LiPuBrF4 in C2/m; ML-r2SCAN shifted to the HSE06 gap; threshold energy for direct absorption of 10 per micrometer: 2.52 eV
monoclinic Ho2Cs2O7 in C2/m, #12; ML-r2SCAN shifted to the HSE06 gap; threshold energy for direct absorption of 10 per micrometer: 6.20 eV